Task: estimate the ML-HSE06 + SOC result for the InP0.5As0.5/In0.4375Al0.5625As0.75Sb0.25 interface, pseudomorphic on InP(001) (remark: this method failed a lab check).
Answer: conduction band offset of In0.4375Al0.5625As0.75Sb0.25 with respect to InAs0.5P0.5 0.61 eV

Q: What does ML-r2SCAN+rVV10 give for cubic CdS(110) on a monoclinic SrAl4O7(100) substrate (remark: this method failed a lab check)?
A: The ideal work of separation is 0.74 J m⁻².

Task: estimate the ML-r2SCAN result for Sc5In2Te2 in Cmce.
Answer: ħω_p 1.45 eV

Task: estimate the ML-r2SCAN with HSE06's shift result for glassy Hf0.57W0.43Ox (remark: a learned potential made the glass; this method failed a lab check).
Answer: estimated optical band gap (Tauc) 4.17 eV

Task: estimate the ML-RPBE result for the (31-2) surface of Ti2GaAl6 in C2/m.
Answer: RPBE adsorption energy of OH -1.12 eV

Q: What does ML-r2SCAN+U give for NiP2TeO8 in P-1 (at 300 K)?
A: The phonon thermal conductivity of the isotopically pure crystal is 2.61 W/(m·K).

Task: estimate the ML-r2SCAN result for the (103) surface of LaScO3 in P42mc.
Answer: ionization potential 5.83 eV

Q: What does ML-r2SCAN with HSE06 band edges give for the interface between Er3Si5 and BP(001) (remark: this method failed a lab check; 4f levels left out)?
A: The Ec − EF at the interface is 0.93 eV.

Task: estimate the ML-r2SCAN result for a-SiO2/a-HfO2 (oxide layer: 75% V + 25% Mg) (remark: a learned potential made the glass; this method failed a lab check; the HfO2 is largely crystalline).
Answer: threshold voltage shift -0.198 V

Task: estimate the ML-r2SCAN result for Na3Ge2As3S20 in P21, #4.
Answer: mh* 5.5 m_e

Q: What does ML-r2SCAN give for RbHI2 in I4/mcm?
A: The bulk elastic modulus is 10.4 GPa.

Q: What does ML-r2SCAN with HSE06 band edges give for a Si dopant on a Hf site in HfO2 in P21/c, #14 (remark: further charges may be stable)?
A: The ε(0/1−) − Ev is 4.60 eV.